ML estimates for real and hypothetical materials (not calculations)

Y11SnTe3N12 (space group P-1) was studied in ML-r2SCAN meta-GGA, where its ρ(300 K) equals 99 μΩ cm.
Within ML-r2SCAN meta-GGA, Zr₅Al₇Zn₃Ag (space group Amm2, orthorhombic) is found to have a ρ(300 K) of 39.6 μΩ cm.
Within ML-r2SCAN meta-GGA, Mg2Mo3N5 (space group R-3m) is found to have a ρ(300 K) of 86 μΩ cm.
Within ML-r2SCAN meta-GGA, Nb3Ru5B2 (space group P4/mbm) is found to have a ρ(300 K) of 79 μΩ cm.
YIn₄N₅ (space group P3m1, trigonal) was studied in ML-r2SCAN meta-GGA, where its ρ(300 K) equals 47 μΩ cm.
Ta₁₀Ge₇ (space group P-31m, trigonal) was studied in ML-r2SCAN meta-GGA, where its ρ(300 K) equals 91 μΩ cm.
Within ML-GGA-PBEsol, Sc8O5N (space group Pmmm) is found to have a ρ(300 K) of 61 μΩ cm.
La₃Si (space group Pnma, orthorhombic) was studied in ML-r2SCAN meta-GGA, where its ρ(300 K) equals 327 μΩ cm.
TmCuSn (space group P-62m, hexagonal) was studied in ML-r2SCAN meta-GGA, where its ρ(300 K) equals 29.7 μΩ cm.
RuZr₃Mo₂C₆ (space group R-3m, rhombohedral) was studied in ML-r2SCAN meta-GGA, where its ρ(300 K) equals 111 μΩ cm.
La₆Fe₂Cu (space group Immm, orthorhombic) was studied in ML-r2SCAN meta-GGA, where its ρ(300 K) equals 232 μΩ cm.
Within ML-r2SCAN meta-GGA, LaNb₄Ga₃Ru₇ (space group P6₃/mmc, hexagonal) is found to have a ρ(300 K) of 118 μΩ cm.
Mn5Te8 (space group C2/m) was studied in ML-r2SCAN meta-GGA, where its ρ(300 K) equals 76 μΩ cm.
Within ML-r2SCAN meta-GGA, SrSc₆ (space group R-3m, rhombohedral) is found to have a ρ(300 K) of 129 μΩ cm.
Y₈N₇ (space group Fm-3m, cubic) was studied in ML-r2SCAN meta-GGA, where its ρ(300 K) equals 29.0 μΩ cm.
In₂HfSi (space group Pnma, orthorhombic) was studied in ML-r2SCAN meta-GGA, where its ρ(300 K) equals 43.5 μΩ cm.
Within ML-r2SCAN meta-GGA, TiSn₃Sb₅ (space group Pmmm, orthorhombic) is found to have a ρ(300 K) of 47 μΩ cm.
Within ML-r2SCAN meta-GGA, Ba₂Nb₃Ni₅H₁₅ (space group Cmcm, orthorhombic) is found to have a ρ(300 K) of 63 μΩ cm.
Within ML-r2SCAN meta-GGA, Sc3Cu2Ge11 (space group Pc) is found to have a ρ(300 K) of 46.0 μΩ cm.
Na₃CaB₆C₆ (space group P312, trigonal) was studied in ML-r2SCAN meta-GGA, where its ρ(300 K) equals 21.7 μΩ cm.
Within ML-r2SCAN meta-GGA, MgPd₄Ga₃ (space group R3, rhombohedral) is found to have a ρ(300 K) of 18.0 μΩ cm.
CoIrGe₂ (space group Pmn2₁, orthorhombic) was studied in ML-r2SCAN meta-GGA, where its ρ(300 K) equals 37.1 μΩ cm.
Mg2NbFe2CoIr4 (space group Cmmm) was studied in ML-r2SCAN meta-GGA, where its ρ(300 K) equals 18.8 μΩ cm.
Within ML-r2SCAN meta-GGA, CaTh2NbSi2C6 (space group P4/mbm) is found to have a ρ(300 K) of 64 μΩ cm.